Rough figures, taken from calculations and perturbed at random.

Modelling β-In0.25Ga1.75O3/β-Al0.75In0.25GaO3 on β-Ga2O3(−201) with approximate dielectric-dependent hybrid with spin–orbit coupling, one finds that the electron barrier from the first layer into the second is 0.63 eV.
As for the In₀.₅Ga₀.₅P/GaAs(001) heterojunction with an interfacial F interstitial (1.56×10¹⁴ per cm²), the segregation energy (from the interior of GaAs) with approximate r2SCAN comes out at about -0.31 eV.
The hole barrier obtained with approximate r2SCAN with HSE06 band edges for ZnO(0001̄) covered by V₂AlC (remark: this method failed its lab check) is 2.81 eV.
For Y migration by the vacancy mechanism in TiO2 (I41/amd, anatase, on Ti's site, paired with a vacancy of Ti, charge -5) (remark: The guest and the vacancy have formal charges of one sign, so they may repel, and be kept together only by the definition), the migration barrier (along [0 1 0]) at the approximate HSE06 level of theory is 2.3 eV.
Our approximate r2SCAN estimate of the lowest energy found relative to the nearest pair (charge 0, 3.69 Å apart) for the (F_O–Y_Zr) defect complex in HZO (HfZrO₄) (#7, an ordered alloy) is 0.3 eV.
The entry for the (N_O–V_O) defect complex in m-hafnium oxide records the approximate HSE06 binding energy (positive if they attract) (between neutral defects) as 3.1 eV.
Method: approximate r2SCAN; property: migration barrier (in all three dimensions); structure: S migration by the interstitial mechanism in Y3Al5O12 (Ia-3d, garnet, charge +2); value: about 1.44 eV.
Here the segregation energy from the bulk for the P-on-Ge defect in atomic layer 2 (site 2, next to 4 Ge atoms) of the Ge/amorphous Ti₀.₅₀Ge₀.₅₀ junction, sample 1 is given by approximate r2SCAN (VASP, relaxed) as -0.48 eV.
As for Te substituting for Ge or Si at the interface between Si₀.₅Ge₀.₅ and the Ge(001) substrate (0.78×10¹⁴ per cm²) (remark: the alloy is an ordered stand-in), the segregation energy (from the interior of Si0.5Ge0.5) with approximate r2SCAN comes out at about 0.11 eV.
In approximate r2SCAN with HSE06 band edges, the hole barrier associated with Si(111) covered by Y₃Si₅, with Zr segregated at the interface (remark: this method failed its lab check) is 0.91 eV.
Evaluating the work of separation for Zn(0001)/ZrO₂(100) (polar orthorhombic hafnia structure) (remark: this method failed a lab check: a work of adhesion's change between two substrates) with approximate r2SCAN+rVV10 gives 0.07 J/m².
Method: approximate HSE06 with spin–orbit coupling; property: hole barrier from the first layer into the second; structure: Mg₀.₃₁₂₅Cd₀.₁₂₅Zn₀.₅₆₂₅O/Cd₀.₂₅Zn₀.₇₅O, strained to ZnO (0001) (remark: this method failed a lab check: barrier for holes); value: about -0.13 eV.
For the (Nb_Ti–V_Ti) defect complex in tetragonal strontium titanate (#140) (remark: sensitive to the host's soft mode; the perfect host can distort, which the reference lacks; Nb_Ti–v_Ti can rearrange into a lower defect), we find the approximate HSE06 metastable transition level below conduction band (-2/-3) to be 2.91 eV.
The approximate r2SCAN prediction for the unrelaxed work of separation of a crystalline NbZn/a-ZrO₂ gate stack (remark: a learned potential made the glass) is about 3.5 J/m².
